Machine-learning estimates, not calculations

* Mg3Nb6O11(0001)/Na2O(110) stack: ML-estimated r2SCAN+rVV10 work of separation 1.66 J/m²
* Re(0001) on a rock salt-structured VN(001) substrate: ML-estimated r2SCAN+rVV10 (remark: this method has passed no lab check, and failed one on pairs that react) work of separation 2.64 J/m²
* Be(0001) on a TiAl-ended antiperovskite-structured Ti3AlN(001) substrate: ML-estimated r2SCAN+rVV10 (remark: this method has passed no lab check, and failed one on pairs that react) work of separation 2.88 J/m²
* RuTe2(110)/SiC(110) (F-43m) stack: ML-estimated r2SCAN+rVV10 work of separation 1.43 J/m²
* Cs(100)/KMgF3(100) stack: ML-estimated r2SCAN+rVV10 (remark: this method failed a lab check: work of separation) work of separation 0.22 J/m²
* Fm-3m Al(111) on P63/mmc WSe2(0001): ML-estimated r2SCAN+rVV10 (remark: this method failed a lab check: work of separation) work of separation 0.37 J/m²
* Pm-3m ScPd3(110) on Cmcm ScSi(010): ML-estimated r2SCAN+rVV10 work of separation 3.89 J/m²
* TiRe(100)/V3Si(100) stack: ML-estimated r2SCAN+rVV10 work of separation 5.8 J/m²
* Ti2O3(0001)/BaF2(111) stack: ML-estimated r2SCAN+rVV10 (remark: this method failed a lab check: work of separation) work of separation 1.02 J/m²
* MgTi2O5(110)/SrO(100) stack: ML-estimated r2SCAN+rVV10 work of separation 1.07 J/m²
* BaMoO3(100)/tetragonal MoO2(100) stack: ML-estimated r2SCAN+rVV10 work of separation 1.81 J/m²
* AlP(110)/GaF3(0001) stack: ML-estimated r2SCAN+rVV10 work of separation 1.3 J/m²